Estimated by a model fitted to DFT

According to ML-r2SCAN+rVV10, SmRh(111) grown on Cs$_2$TeBr$_6$(111) (remark: this method failed a lab check: work of separation) has an interface separation energy of 1.45 J m⁻².
At the ML-r2SCAN+rVV10 level, TaN(10-10) (P-6m2) grown on Ta$_2$B(001) shows an interface separation energy of 4.23 J m⁻².
According to ML-r2SCAN+rVV10, the interface between Ni(111) and BaO-terminated BaZrO$_3$(001) (remark: this method failed a lab check: a work of adhesion's change between two substrates) has a work of interfacial separation per unit area of 1.04 J m⁻².
At the ML-r2SCAN+rVV10 level, PdCoO$_2$(0001) grown on Dy(0001) shows an interface separation energy of 5.92 J m⁻².